Predictions of a model fitted to DFT (not calculations):

Within ML-r2SCAN, the (031) surface of monoclinic Sm2SiO4Te (from the bulk band edges) (remark: 4f levels left out) is found to have an ionisation energy of 5.06 eV.

The (01-1) surface of WPd2Fr6O9 (P-1, No. 2) (from the bulk band edges) was studied in ML-r2SCAN+rVV10, where its ionisation energy equals 2.74 eV.

Within ML-HSE06, the (010) surface of La4N2Te2O (C2/m, No. 12) (from the bulk band edges) is found to have an ionisation energy of 3.77 eV.

Within ML-HSE06, the (010) surface of MnLi2SiS4 (Pmn21, No. 31) (from the bulk band edges) is found to have an ionisation energy of 6.47 eV.